# Properties predicted by machine learning for real and hypothetical materials

formula & method & remark & ΦBn [eV] \\
\hline
Be5Au/diamond(110) & ML-r2SCAN with HSE06 band edges & this method failed a lab check & 4.46 \\
C49-TiSi2/F-terminated diamond(111) & ML-r2SCAN with HSE06 band edges & this method failed a lab check & 0.69 \\